Calculated results with some random noise added

A vacancy of As next to interstitial H in zinc-blende AlAs in F-43m was studied in approximate HSE, where its complex binding energy (energy released on pairing) for Vac<sub>As</sub><sup>1+</sup> + H<sub>i</sub><sup>1-</sup> → (Vac<sub>As</sub>–H<sub>i</sub>)<sup>0</sup> equals 1.63 eV.